Neural-network predictions:

Q: What does ML-r²SCAN+rVV10 with HSE06 band edges give for the WSi2(110)/PdSe2 monolayer junction (remark: this method failed a lab check)?
A: The electron barrier is 0.87 eV.

Q: What does ML-r²SCAN+rVV10 with HSE06 band edges give for monolayer PtTe2 on PdBi2 (remark: this method failed a lab check)?
A: The electron barrier is 0.54 eV.

Q: What does ML-r²SCAN+rVV10 with HSE06 band edges give for the Pb(111)/MoSi2N4 monolayer junction (remark: this method failed a lab check)?
A: The electron barrier is 0.11 eV.

Q: What does ML-r²SCAN+rVV10 with HSE06 band edges give for the Fe(110)/ZrSe2 monolayer junction (remark: this method failed a lab check)?
A: The electron barrier is 0.31 eV.

Task: estimate the ML-r²SCAN+rVV10 with HSE06 band edges result for the As(0001)/TiS3 monolayer junction (remark: this method failed a lab check).
Answer: electron barrier 0.28 eV

Task: estimate the ML-r²SCAN+rVV10 with HSE06 band edges result for the NiSi2(111)/Bi2Se3 monolayer junction (remark: this method failed a lab check).
Answer: electron barrier -0.78 eV

Q: What does ML-r²SCAN+rVV10 with HSE06 band edges give for monolayer WSSe (S side down) on Ir(100) (remark: this method failed a lab check)?
A: The electron barrier is 0.80 eV.

Task: estimate the ML-r²SCAN+rVV10 with HSE06 band edges result for monolayer MoSi2N4 on Sb(01-12) (remark: this method failed a lab check).
Answer: electron barrier 0.47 eV